According to ML-r2SCAN+rVV10, a two-layer CaI2 slab (remark: this method failed a lab check) has a work of separation of 0.16 J/m². According to ML-r2SCAN+rVV10 with HSE06 band edges, 1L-Bi2Te3 on a Co(10-10) electrode (remark: this method failed a lab check) has an electron barrier of -0.7 eV. At the ML-r2SCAN+rVV10 level, a Ta(100) [Im-3m]/TiS3(001) [P2_1/m] junction (remark: this method failed a lab check) shows a work of separation of 4.2 J/m². At the ML-r²SCAN level, tetragonal AlMg2La3 [P4/mmm, #123] shows an estimated band gap of 0.0 eV. At the ML-r²SCAN level, monoclinic Al2Na2TeS3 [C2, #5] shows a mean electron effective mass of 0.3 m_e. According to ML-r²SCAN, Tl3TaO4 [P63] has a static dielectric constant of 11. According to ML-r²SCAN, rhombohedral Sr3BaFr4Sb3AsO12 [R3, #146] has a shear modulus of 15 GPa. At the ML-r²SCAN level, Co dissolved in Pd at 550 K shows a free energy of segregation to grain boundaries of -0.2 eV. According to ML-r²SCAN, orthorhombic CaCuNbO5H(001) [P2_12_12_1, #19] has an ionization energy of 5.7 eV. At the ML-RPBE level, the (110) surface of Mn7NbCo7As15 [Pnnm] shows an adsorption energy of N by RPBE of 0.2 eV. According to ML-r2SCAN+rVV10, tetragonal ScN8 [I4/mmm, #139] has a shear modulus of 16 GPa. According to ML-r2SCAN+U, monoclinic FeBiPbSrO6 [P2_1, #4] has a bulk modulus of 127 GPa. At the ML-r2SCAN+rVV10 with HSE06 band edges level, monolayer ZrS2 on IrTe2 (remark: this method failed a lab check) shows an electron barrier of 0.3 eV. At the ML-r²SCAN level, triclinic RuAlSrO6 [P-1, #2] shows a mean electron effective mass of 6 m_e. According to ML-r²SCAN, orthorhombic Lu2Ca5P6 [Pbam, #55] (remark: without LO-TO splitting) has a highest zone-center phonon frequency of 388 cm-1. At the ML-r2SCAN+rVV10 with HSE06 band edges level, 1L-ZrS3 on a Sb(01-12) electrode (remark: this method failed a lab check) shows an electron barrier of 0.1 eV.